These calculated values have been blurred a little, so none is exact.

In this work, the (+/0) donor level above the valence band for Sr on Hf's site next to Ti on Hf's site in HfO2 (Pca21) (remark: the host may rearrange around Sr_Hf–Ti_Hf(+1); the host may rearrange around Sr_Hf–Ti_Hf(0)) at the approximate r2SCAN level is -0.3 eV.
In the case of Ga_Si at the a-Ti0.50Si0.50/Si contact (sample 14, plane 2, site 3, neighbours: 2 Ti, 4 Si), the ΔE_seg (bulk reference) from approximate r2SCAN (VASP, relaxed, k points: 4) is -1.17 eV.
Within approximate HSE06, the binding energy of the complex (> 0 is attractive) for Fermi energy at mid-gap for a P substitutional on Ge next to a P substitutional on Ge in α-quartz germanium dioxide comes to -1.3 eV.
Property: Eb (solute–vacancy, positive = attractive); system: vacancy-assisted diffusion of substitutional Ag on Al sites in fcc aluminum (Fm-3m, No. 225); approximate r2SCAN value: about 0.10 eV.
For a F substitutional on O next to a La substitutional on Zr in monoclinic zirconia (P21/c, No. 14), approximate r2SCAN gives the E_rel (lowest found at r = 4.91 Å, q = 0, zero at the nearest pair) as about 0.25 eV.
Q: What is the approximate r2SCAN+rVV10 ideal work of separation for cubic GaP(110) on a defect chalcopyrite ZnIn2Se4(100) substrate? A: about 0.30 J/m2.
Our approximate HSE06 estimate of the binding energy of the complex (> 0 is attractive) for neutral defects for a C substitutional on N next to a missing N atom in h-boron nitride (P63/mmc, No. 194) (remark: C_N–v_N(0) has rearranged away from the named sites) is 3.1 eV.
For an As substitutional on N next to an interstitial F atom in wurtzite gallium nitride (P63mc, No. 186) (remark: the host may rearrange around As_N–F_i(+1); As_N–F_i can rearrange into a lower defect; the host may rearrange around As_N–F_i(+3)), the (3+/+) transition level above the valence band expected from approximate r2SCAN is about 0.3 eV.
Approximate r2SCAN site energy inside Si0.5Ge0.5 with respect to that inside Si for B in place of Ge or Si at the interface of Si0.5Ge0.5 on Si(001) (1.69×10¹⁴ per cm²) (remark: the alloy is an ordered stand-in): -0.20 eV.
The approximate HSE06 data give the (+/-) transition level below the conduction band for Si on Ga's site next to a vacancy of In in InGaZnO4 (P2/m, an ordered alloy) (remark: Si_Ga–v_In(+1) can rearrange into a lower defect; the host may rearrange around Si_Ga–v_In(+1); Si_Ga–v_In can rearrange into a lower defect) as 1.54 eV.
Here the binding energy of the complex (> 0 is attractive) for neutral defects for N on O's site next to interstitial Ga in beta-Ga2O3 (C2/m) is given by approximate HSE06 as about 3.2 eV.
For the interface of SrSnO3 with Ba0.5Ca0.5HfO3, strained to SrSnO3 (001), the approximate dielectric-dependent hybrid + SOC band offset VBM(SrSnO3) − VBM(Ba0.5Ca0.5HfO3) is 0.00 eV.
